trigonal SrYCu₂Zn₂ (P-3m1); ML-r²SCAN; estimated band gap: 0.00 eV
SrSiO₃(100) [C2/c]/SrO(100) [Fm-3m]; ML-r2SCAN+rVV10 with HSE06 band edges; valence-band edge of the film above that of the substrate: -1.82 eV
HfCo on InGaAs2(001); ML-r²SCAN; interface energy E_int: 0.52 J m⁻²
monoclinic CuCrP₂S₆ (P2₁/c); ML-HSE06; electronic part of the relative permittivity (εel): 6.47
crystalline Pt₃VC₄–a-HfO₂ interface, interfacial oxygen 2 nm⁻²; ML-r²SCAN (remark: a learned potential made the glass; this method failed a lab check); eWF: 4.65 eV
Cd4Se3S (Pmn21), interstitial Li; an ML model of the study of a defect (r2SCAN, against HSE06's band edges) (remark: further charges may be stable); ΔEf of the defect at midgap under optimal growth conditions for its formation: -0.27 eV
monoclinic Hf₃ZrIn₂Fe₆O₂₀ (P2₁); ML-r2SCAN+rVV10; B0: 196 GPa
orthorhombic CaRuCu (Imma); ML-r²SCAN; estimated band gap: 0.00 eV